formula; space group; functional; mean electron mass [m_e]
K5InBr6; R-3m, rhombohedral; ML-r²SCAN+rVV10; 0.84
K2Cu3O2Cl; R-3m, rhombohedral; ML-r²SCAN+rVV10; 0.74
Fe3NiTeMo3O12; P21; ML-DFT-r2SCAN; 8.1
scandium orthotantalate (ScTaO4); P2/c, monoclinic; ML-DFT-r2SCAN; 2.18